Calculated results with some random noise added

compound	symmetry	system	method	remark	result
α-aluminium oxide	No. 167	nitrogen–vacancy defect pair (N<sub>O</sub>–V<sub>Al</sub>)	approximate HSE06	N_O–v_Al can rearrange into a lower defect	transition level above valence band (-1/-3) 3.36 eV
rock-salt magnesium monoxide	-	titanium–vacancy defect pair (Ti<sub>Mg</sub>–V<sub>Mg</sub>)	approximate HSE06	-	transition level above valence band (-1/-2) 5.9 eV
ordered Hf<sub>0.5</sub>Zr<sub>0.5</sub>O<sub>2</sub>	No. 7	tungsten–yttrium defect pair (W<sub>Hf</sub>–Y<sub>Zr</sub>), alloy with ordered site occupancy	approximate HSE06	-	transition level above valence band (-2/-3) 5.09 eV
polar orthorhombic hafnium dioxide	No. 29	scandium–vacancy defect pair (Sc<sub>Hf</sub>–V<sub>O</sub>)	approximate HSE06	-	transition level above valence band (+2/+1) 0.35 eV
wurtzite aluminium nitride	-	carbon–hafnium defect pair (C<sub>N</sub>–Hf<sub>Al</sub>)	approximate HSE06	-	transition level above valence band (0/-1) 5.69 eV
2H-tungsten(IV) sulfide	No. 194	chlorine–oxygen defect pair (Cl<sub>S</sub>–O<sub>S</sub>)	approximate HSE06	at or just beyond a band edge in HSE06	transition level above valence band (0/-1) 1.69 eV
β-Ga2O3	C2/m	Mo on Ga's site	approximate HSE06	-	transition level above valence band (+3/+2) 0.97 eV
bixbyite In2O3	Ia-3	Mg on In's site next to N on O's site	approximate HSE06	-	transition level above valence band (+2/+1) 1.99 eV
diamond (carbon)	-	silicon-vacancy complex (Si<sub>C</sub>–V<sub>C</sub>)	approximate HSE06	-	transition level above valence band (+1/0) 0.04 eV
4H-SiC	P63mc	Ge on Si's site next to a vacancy of C	approximate HSE06	-	transition level above valence band (0/-1) 2.78 eV